Estimated by a model fitted to DFT

Within estimated r2SCAN+rVV10, CoPt(001) on KTaO3(100) (remark: this method failed a lab check: work of separation) is found to have a work of separation of 0.35 J/m².
Within estimated r2SCAN+rVV10, SrIn2P2(0001) on MgCl2(0001) is found to have a work of separation of 0.18 J/m².
TaS2(0001) on K3OI(100) was studied in estimated r2SCAN+rVV10 (remark: this method failed a lab check: work of separation), where its work of separation equals 0.79 J/m².
HoMg(100) on CrB4(101) was studied in estimated r2SCAN+rVV10, where its work of separation equals 3.74 J/m².
Ag(111) on Cu3Al(001) was studied in estimated r2SCAN+rVV10, where its work of separation equals 2.39 J/m².
ScAl3(111) on SiO2(101) (P4_12_12) was studied in estimated r2SCAN+rVV10 (remark: this method failed a lab check: work of separation), where its work of separation equals 2.5 J/m².
ScB2(0001) on PbS(111) was studied in estimated r2SCAN+rVV10 (remark: this method failed a lab check: work of separation), where its work of separation equals 2.74 J/m².
Within estimated r2SCAN+rVV10, IrGe4(0001) on Be2C(111) (remark: this method failed a lab check: work of separation) is found to have a work of separation of 1.49 J/m².
Sn(110) on FeP2(010) was studied in estimated r2SCAN+rVV10 (remark: this method failed a lab check: work of separation), where its work of separation equals 1.46 J/m².
Zr(10-10) on Mo3Si(100) was studied in estimated r2SCAN+rVV10, where its work of separation equals 4.88 J/m².
I4/mmm KrF2(112) on P42/nmc ZrO2(100) was studied in estimated r2SCAN+rVV10, where its work of separation equals 0.84 J/m².
Within estimated r2SCAN+rVV10, CaSO4(010) on Ag2GeO3(001) is found to have a work of separation of 0.6 J/m².
TiCoSb(110) on CaSc2O4(001) was studied in estimated r2SCAN+rVV10, where its work of separation equals 1.27 J/m².
Cr(110) on brookite-type TiO2(001) was studied in estimated r2SCAN+rVV10 (remark: this method failed a lab check: a work of adhesion's change between two substrates), where its work of separation equals 2.22 J/m².
Within estimated r2SCAN+rVV10, Cu3TaTe4(110) on GaAs(110) is found to have a work of separation of 0.72 J/m².
CaSnF6(01-12) on CdCN2(01-12) was studied in estimated r2SCAN+rVV10, where its work of separation equals 0.41 J/m².
Within estimated r2SCAN+rVV10, I-42m Cu2CdGeTe4(001) on F-43m CdS(100) is found to have a work of separation of 1.2 J/m².
P6/mmm ThNi2(10-10) on Pbca ZnSb(100) was studied in estimated r2SCAN+rVV10 (remark: this method failed a lab check: work of separation), where its work of separation equals 2.89 J/m².
Within estimated r2SCAN+rVV10, TlF3(101) on cubic C(110) is found to have a work of separation of 1.51 J/m².
Ag(110) on hexagonal CdSe(11-20) was studied in estimated r2SCAN+rVV10 (remark: this method failed a lab check: work of separation), where its work of separation equals 0.86 J/m².
Within estimated r2SCAN+rVV10, NiSb2(010) on ZrRu(100) is found to have a work of separation of 2.98 J/m².
Within estimated r2SCAN+rVV10, ZrSiS(001) on AgInS2(101) (remark: this method failed a lab check: work of separation) is found to have a work of separation of 0.37 J/m².
Within estimated r2SCAN+rVV10, LiRhO2(10-14) on Sr3Sn2O7(100) is found to have a work of separation of 1.05 J/m².
Within estimated r2SCAN+rVV10, Sm(0001) on Zr2InN(0001) is found to have a work of separation of 2.84 J/m².
Within estimated r2SCAN+rVV10, PtAl(110) on Si2N2O(110) (remark: this method failed a lab check: work of separation) is found to have a work of separation of 2.38 J/m².
TiB2(0001) on β-MoTe2(001) was studied in estimated r2SCAN+rVV10, where its work of separation equals 2.34 J/m².
RuB2(100) on Hf5Si3(0001) was studied in estimated r2SCAN+rVV10, where its work of separation equals 3.95 J/m².
Within estimated r2SCAN+rVV10, P63/mmc Hf(0001) on Ccce AuSn4(010) is found to have a work of separation of 2.94 J/m².
Within estimated r2SCAN+rVV10, MoB(001) on Ga3PO7(11-20) (remark: this method failed a lab check: work of separation) is found to have a work of separation of 2.23 J/m².
Within estimated r2SCAN+rVV10, LiBr(100) on Tm2O2S(0001) is found to have a work of separation of 0.38 J/m².
RbHoS2(0001) on LuVO4(100) was studied in estimated r2SCAN+rVV10, where its work of separation equals 0.26 J/m².
Within estimated r2SCAN+rVV10, Ag(111) on CaPdF6(11-20) (remark: this method failed a lab check: work of separation) is found to have a work of separation of 1.21 J/m².